Estimates, from a fitted model

compound | ML-estimated bulk modulus B [gigapascals]
Tb2C2O7 is 117
KH₂ is 14.2
Ti₆GaSiIr₄ is 210
La₂ScCo₅SiB₄ is 135
RuGe3 is 134
Be₃P₂ is 98
Sr₂Mn₃O₈ is 128
CsSb₂AsO₈ is 63
Gd0.28Y0.72Ni3 is 134
BaCu₃Ti₄S₁₂ is 79
Sm1.7Bi0.3Ir2O7 (Fd-3m) is 197
DyNiO₃ is 185
TaH₈IN₄ (P4/nbm) is 18.0
Cs₂SBr₆ is 13.5
CaH₂SeO₅ is 54
Ca₂Cu is 27.2
CaCu₃Zr₄O₁₂ is 190
Mn₀.₈Fe₀.₂CoGe (P6₃/mmc) is 139
FeNdO is 111
NbNiTe5 is 43.0
YbMo₆Se₈ is 65
Al₆Fe₂Hg₃S₁₄ is 46.7
SrFe₂S₄ is 34.6
K2PdC4S4 (P21/c) is 16.1
TeO is 33.5
MgNiTb (P-62m) is 59
Ta0.9W0.1 is 207
CrCdO₂ is 133
Bi₆MoO₁₂ is 64
MoBr₂O is 27.5
Al₂W₃C is 258
CeRh₂P₂ is 147